| crystal | method | remark | work of separation W_sep [J m-2] |
|---|---|---|---|
| FeC₂N₂Se₂ homobilayer | ML-r2SCAN+rVV10 | this method failed a lab check | 0.226 |